amorphous As92Y8 oxide; an ML model of a learned potential; density ρ: 3.65 g/cm³
a-Si0.75Al0.2Y0.05O1.88; an ML model of a learned potential; density ρ: 2.39 g/cm³
amorphous Ge13Sb3Te73As11; an ML model of a learned potential; density ρ: 5.45 g/cm³
amorphous Sr45As41Ta14 oxynitride with 15% N; an ML model of a learned potential; density ρ: 4.83 g/cm³
amorphous aluminum strontium silicon titanium oxynitride (Sr/(Al+Sr+Si+Ti) = 0.34, Si/(Al+Sr+Si+Ti) = 0.23, Ti/(Al+Sr+Si+Ti) = 0.08, N/(N+O) = 0.34); an ML model of a learned potential; density ρ: 3.56 g/cm³
a-Ta0.36Sr0.25Mg0.2Si0.19O1.73; an ML model of a learned potential; density ρ: 5.31 g/cm³
a-Ge0.05Si0.15Se0.4S0.4; an ML model of a learned potential; density ρ: 2.71 g/cm³
amorphous Sb12Si16S72; an ML model of a learned potential; density ρ: 2.41 g/cm³
amorphous silicon magnesium oxynitride (Mg/(Si+Mg) = 0.12, N/(N+O) = 0.28); an ML model of a learned potential; density ρ: 2.56 g/cm³
a-Ge0.15Si0.15Te0.16S0.54; an ML model of a learned potential; density ρ: 2.71 g/cm³
a-Ga0.2As0.16Sb0.28Se0.36; an ML model of a learned potential; density ρ: 5.24 g/cm³
a-As0.04Sb0.08S0.88; an ML model of a learned potential; density ρ: 2.47 g/cm³
amorphous Ga13Se71Te16; an ML model of a learned potential; density ρ: 4.59 g/cm³
a-Ga0.23As0.28Te0.42Se0.07; an ML model of a learned potential; density ρ: 5.08 g/cm³
amorphous Si18Ge12Se70; an ML model of a learned potential; density ρ: 3.37 g/cm³
amorphous silicon lanthanum strontium yttrium oxynitride (La/(Si+La+Sr+Y) = 0.29, Sr/(Si+La+Sr+Y) = 0.12, Y/(Si+La+Sr+Y) = 0.09, N/(N+O) = 0.15); an ML model of a learned potential; density ρ: 4.33 g/cm³
a-Al0.28Si0.11Sb0.04Se0.17S0.4; an ML model of a learned potential; density ρ: 2.72 g/cm³
amorphous Si62Ti38 oxide; an ML model of a learned potential; density ρ: 2.69 g/cm³
a-Ge0.07Sb0.28Te0.11Se0.54; an ML model of a learned potential; density ρ: 5.01 g/cm³
a-Al0.38Sc0.32Y0.3O1.5; an ML model of a learned potential; density ρ: 4.00 g/cm³
a-Si0.78La0.09Ta0.07Sc0.06O1.96; an ML model of a learned potential; density ρ: 2.96 g/cm³
a-Ge0.3As0.04Se0.66; an ML model of a learned potential; density ρ: 3.96 g/cm³
a-Ge0.29Si0.09Sb0.26S0.36; an ML model of a learned potential; density ρ: 3.99 g/cm³
a-Si0.59Ti0.29Sc0.12O1.94; an ML model of a learned potential; density ρ: 2.73 g/cm³
a-Si0.62Mg0.22Y0.16O1.7; an ML model of a learned potential; density ρ: 2.90 g/cm³
amorphous Y48Se38Sc14 oxide; an ML model of a learned potential; density ρ: 4.50 g/cm³
amorphous Ge32Si23S45; an ML model of a learned potential; density ρ: 2.66 g/cm³
amorphous Ga9Sb8S61Ge22; an ML model of a learned potential; density ρ: 3.14 g/cm³
a-La0.42Al0.36Si0.22O1.61; an ML model of a learned potential; density ρ: 4.43 g/cm³
amorphous Y46Si35Ti19 oxide; an ML model of a learned potential; density ρ: 4.06 g/cm³
a-Si0.08Sb0.34Te0.58; an ML model of a learned potential; density ρ: 5.57 g/cm³
amorphous silicon strontium yttrium oxynitride (Sr/(Si+Sr+Y) = 0.2, Y/(Si+Sr+Y) = 0.15, N/(N+O) = 0.2); an ML model of a learned potential; density ρ: 3.38 g/cm³